Re: ML-estimated energy gap of cadmium barium selenide (Cd$_{2}$BaSe$_{3}$)
It's 2.39 eV.

Does anyone have the ML-estimated linear thermal expansion coefficient of Na0.94Ti0.2Ni0.8O2 handy?
It's 10.0 10⁻⁶/K.